Note: every value here is a machine-learned estimate of the named method's result; none was calculated or measured. Some random noise has been added.

The table lists the estimated hybrid DFT (HSE06) binding energy (positive if they attract) (between neutral defects) for interstitial zirconium next to a boron substitutional (Zr_i–B_Ge) in Ge as about 1.3 eV.
The predicted incremental interstitial binding energy for the complex formed when an extra F atom between lattice sites joins the vacancy-dopant cluster Bi2V in α-Ge (remark: all defects neutral), using estimated hybrid DFT (HSE06), is 1.2 eV.
Q: What is the estimated hybrid DFT (HSE06) total binding energy (energy released on assembling the neutral cluster from isolated neutral defects) for a cluster of two P and one Zn substituted next to a vacancy in Ge? A: 4.02 eV.
Going by estimated hybrid DFT (HSE06), the neutral-interstitial binding energy for germanium (Ge) containing an interstitial Pd atom attached to a monovacancy with one Ga substituted in its first shell should be 3.35 eV.
When one vanadium atom in an interstitial position added to a cluster of one N substituted next to a vacancy in diamond-cubic germanium is treated with estimated hybrid DFT (HSE06), the interstitial binding energy (relative to the existing neutral cluster and a distant neutral interstitial, positive if bound) is about 4.5 eV.
For a Mn–Be defect pair (Mn_{i}–Be_{Ge}) in zinc-blende SiGe (an ordered alloy), the binding energy (positive if they attract) (between neutral defects) at the estimated hybrid DFT (HSE06) level of theory is about 2.1 eV.
